# Estimates from a network trained on simulations (not simulated directly)

Calculations on N at the Sb position in BeSb (space group Pbca) (in the growth environment that most promotes this defect) with ML-r²SCAN with HSE06 band edges (remark: further charges may be stable) yield a formation energy with Fermi level in mid gap of 3.65 eV.

Calculations on Zr at the Y position in Y<sub>4</sub>GeO<sub>8</sub> (space group Pnma) (in the growth environment that most promotes this defect) with ML-r²SCAN with HSE06 band edges (remark: further charges may be stable) yield a formation energy with Fermi level in mid gap of 0.12 eV.

Calculations on H in an interstitial position in Y<sub>36</sub>AsN<sub>35</sub> (space group P3m1) with an ML model of the study of a defect (r²SCAN, against HSE06's band edges) (remark: further charges may be stable) yield a defect's formation energy in mid-gap, under the growth that favours it of -0.11 eV.

Calculations on F on O's site in SrSnO3 (space group I4/mcm) (in the growth that favours it most) with ML-r²SCAN with HSE06 band edges (remark: further charges may be stable) yield a formation energy with Fermi level in mid gap of -0.45 eV.

Calculations on Li at the Mg position in MgBa<sub>4</sub>Si<sub>2</sub>N<sub>6</sub> (space group Fddd) (in the growth environment that most promotes this defect) with ML-r²SCAN with HSE06 band edges (remark: further charges may be stable) yield a formation energy with Fermi level in mid gap of 0.71 eV.

With ML-r²SCAN with HSE06 band edges, we obtain for F at the O position in ThK<sub>4</sub>Te<sub>2</sub>O<sub>10</sub> (space group Fmmm) (in the growth environment that most promotes this defect) (remark: further charges may be stable) a formation energy with Fermi level in mid gap of 0.55 eV.

With an ML model of the study of a defect (r²SCAN, against HSE06's band edges), we obtain for Al at the P position in SP<sub>2</sub> (space group Pna2<sub>1</sub>) (remark: further charges may be stable) a defect's formation energy in mid-gap, under the growth that favours it of 2.13 eV.

Calculations on H in an interstitial position in P<sub>4</sub>Te<sub>3</sub> (space group Pnma) with an ML model of the study of a defect (r²SCAN+rVV10, against HSE06's band edges) (remark: further charges may be stable) yield a defect's formation energy in mid-gap, under the growth that favours it of 1.20 eV.